Surrogate-model predictions for real and hypothetical materials (not first-principles results)

NH<sub>4</sub>HCO<sub>3</sub> [P-1, No. 2] by ML-r2SCAN+rVV10 => valence-band hole effective mass 12.2 m_e
ordered GeSb<sub>0.5</sub>As<sub>1.5</sub> [Pbam, No. 55] by ML-r2SCAN meta-GGA => valence-band hole effective mass 0.49 m_e
K<sub>4</sub>Ti<sub>2</sub>Cr<sub>4</sub>Te<sub>9</sub>S<sub>3</sub> [Cc, No. 9] by ML-r2SCAN meta-GGA => valence-band hole effective mass 0.95 m_e
Ag<sub>3</sub>TaF<sub>8</sub> [C222, No. 21] by ML-r2SCAN+rVV10 => valence-band hole effective mass 5.3 m_e
NaBa3SiS3 [I-43m] by ML-r2SCAN meta-GGA => valence-band hole effective mass 3.5 m_e
Cs<sub>2</sub>HgTiO<sub>4</sub> [P2<sub>1</sub>/m, No. 11] by ML-r2SCAN+U => valence-band hole effective mass 4.7 m_e
Ba<sub>3</sub>Sr(C<sub>2</sub>O<sub>4</sub>)<sub>4</sub> [P1, No. 1] by ML-r2SCAN meta-GGA => valence-band hole effective mass 8.1 m_e
C<sub>8</sub>H<sub>16</sub>Ag<sub>2</sub>N<sub>8</sub>Pt [P-1, No. 2] by ML-r2SCAN+rVV10 => valence-band hole effective mass 1.83 m_e
CuSiO3 [Pmma] by ML-r2SCAN meta-GGA => valence-band hole effective mass 6.7 m_e
Li<sub>3</sub>Ga<sub>2</sub>As<sub>3</sub> [P2<sub>1</sub>/m, No. 11] by ML-r2SCAN+rVV10 => valence-band hole effective mass 0.41 m_e
TiO(SeO<sub>3</sub>) [C2/m, No. 12] by ML-HSE06 with spin-orbit coupling where it matters, averaged at 300 K, over all directions => avg. m<sub>h</sub>* at the HSE06 level 2.00 m_e
FeRuBr<sub>6</sub> [Cm, No. 8] by ML-r2SCAN+U+rVV10 => valence-band hole effective mass 3.9 m_e
KCeMgSe<sub>3</sub> [P2<sub>1</sub>/m, No. 11] by ML-r2SCAN+rVV10 => valence-band hole effective mass 37 m_e
K<sub>2</sub>NaPaTe<sub>4</sub> [P2/m, No. 10] by ML-r2SCAN+rVV10 => valence-band hole effective mass 1.51 m_e
LiTlZnSe<sub>2</sub> [P-3, No. 147] by ML-r2SCAN+rVV10 => valence-band hole effective mass 0.69 m_e
Sr<sub>2</sub>RhSbO<sub>6</sub> [C2/c, No. 15] by ML-r2SCAN meta-GGA => valence-band hole effective mass 2.70 m_e
LiCaBiCl<sub>6</sub> [P-31c, No. 163] by ML-r2SCAN+rVV10 => valence-band hole effective mass 3.16 m_e
Ca<sub>3</sub>SnS<sub>4</sub> [Pmc2<sub>1</sub>, No. 26] by ML-r2SCAN meta-GGA => valence-band hole effective mass 0.277 m_e
Cu<sub>3</sub>AlO<sub>6</sub> [Pbam, No. 55] by ML-r2SCAN meta-GGA => valence-band hole effective mass 3.12 m_e
Sb<sub>2</sub>Si<sub>3</sub>O<sub>9</sub> [C2/c, No. 15] by ML-r2SCAN+rVV10 => valence-band hole effective mass 2.69 m_e
Ca<sub>3</sub>ErBe<sub>3</sub>PtF<sub>19</sub> [P2<sub>1</sub>/c, No. 14] by ML-r2SCAN meta-GGA => valence-band hole effective mass 31.9 m_e
Ca<sub>9</sub>Nb<sub>2</sub>O<sub>6</sub>F<sub>16</sub> [Imm2, No. 44] by ML-r2SCAN meta-GGA => valence-band hole effective mass 6.6 m_e
Ti3Al2In5Si3Ge2Te20 [Cc] by ML-r2SCAN+rVV10 => valence-band hole effective mass 3.8 m_e
Cu<sub>2</sub>WO<sub>2</sub>(AsO<sub>4</sub>)<sub>2</sub> [P-3m1, No. 164] by ML-r2SCAN meta-GGA => valence-band hole effective mass 8.1 m_e